Estimates, from a fitted model

Each compound, then its ML-estimated high-frequency relative permittivity
CaCs3F11Sn3 is 2.6
Fe3BiSe3 is 13
Sb2Pb3S6 (space group Cmcm) is 11
F3Sm2 is 5.1
Ga2MnCoS6 is 6.8
Al0.64In0.117C0.013B0.23N is 4.3
PtI2 is 7.9
Nb2S5 (space group P42/nmc) is 10
cubic Sn0.45TePb0.55 (space group Fm-3m, cubic) is 40
Ca2Mn2Fe12O22 is 5.6
NaNbTe3 is 12
MgSe6O13 is 3.8
tetragonal HoBi2ClS4 (space group P4/mmm, tetragonal) is 9
YMg3Br9 is 3.3
BaMnS3 is 6.9
As7.85Sb0.15S8.1 is 7.1
Ba3ErRhO6 is 4.6
Rb2SrCr2O8 is 3.4
Dy2SnTcO7 is 4.5
Sr4YB3O10 is 3.0
ZrFe4P12 is 21
tetragonal CaAg2O2 (space group P4_32_12, tetragonal) is 5.2
Ba2Mg6PdSe2O14 is 3.2
NaVGeO5 is 3.9